# Machine-learning estimates (not calculations)

With ML-r²SCAN+rVV10 with HSE06 band edges, we obtain for Pnma Nb2C(100) on Fm-3m MgSe(100) (remark: this method failed a lab check) an n-type barrier height of 0.33 eV.
Calculations on cubic Pt2ZrIn (Fm-3m, #225) with ML-GGA-PBEsol yield a modulus of rigidity (G) of 27.0 GPa.
With ML-r²SCAN+rVV10, we obtain for ZnAs2O4 in bilayer form (remark: this method failed a lab check) a W_sep of 0.353 J/m².
Calculations on a neutral O vacancy in CaTi3O7 (P21/m) (O-rich) with ML-r²SCAN yield an E_f of 5.16 eV.
With ML-r²SCAN, we obtain for monoclinic CaYSc2Cr (Cm, #8) an intraband plasma frequency of 1.70 eV.
Calculations on the 1L-BiOBr/CoSi2 (110) interface with ML-r²SCAN+rVV10 yield an unrelaxed separation energy per unit area of 0.29 J/m².
Calculations on tetragonal CuK2ReO4 (I-4, #82) with ML-HSE yield a predicted electronic band gap of 2.16 eV.
With ML-r²SCAN, we obtain for orthorhombic Ti3Nb4Cu2Pb2O20 (Cmm2, #35) (remark: without LO-TO splitting) a maximum zone-center phonon frequency (no LO-TO splitting) of 885 cm-1.
Calculations on the triclinic CuGeS3 (-111) surface (P-1, #2) with ML-r²SCAN+U+rVV10 yield a surface energy per unit area of 0.28 J/m².
Calculations on ScCa3Au4 (Pmma) with ML-r²SCAN yield an intraband plasma frequency of 4.82 eV.
With ML-r²SCAN, we obtain for Sn in the Ta matrix (T = 900 K) a segregation free energy at grain boundaries (ΔF_seg) of -0.43 eV.
Calculations on Zr3AlN (001) deposited on tetragonal GeO2 (110) with ML-r²SCAN+rVV10 with HSE06 band edges (remark: this method failed a lab check) yield an n-type barrier height of -0.02 eV.